Machine-learning estimates, not calculations

surrogate r2SCAN+rVV10 run on I4/mmm Pa(101) on I4/mmm Ca2ZnN2(001) (remark: this method failed a lab check: work of separation) finished: interfacial work of separation = 3.16 J/m²